crystal & symmetry & theory & result \\
\hline
Pa-3 PtAs2(110) on P63/m Si3N4(10-10) & - & ML-r2SCAN+rVV10 & interface dipole -0.92 eV \\
strontium rhodium tungsten oxide SrRhWO6 & P-31c & ML-r2SCAN shifted to the HSE06 gap & α at 589 nm (direct transitions only) 11.1 per μm \\
Tl2ULi2SrSe6 & C2 & ML-r2SCAN+rVV10 shifted to the HSE06 gap & estimated energy difference ΔE (absorption onset minus band gap) 0.361 eV \\
LuPb4Sb3O13 & R3m & ML-r2SCAN & pressure coefficient of the band gap dE_g/dP 31 meV/GPa \\